Calculated results with some random noise added

[approximate HSE06] alpha-quartz SiO2 [P3221], S-on-O substitution and the Ge-on-Si substitution on neighbouring sites: +1/0 ionization level above the VBM = 1.07 eV
[approximate HSE06] HfZrO4 [Pc], N on O's site, an ordered alloy: +2/+1 thermodynamic level (from VBM) = 1.96 eV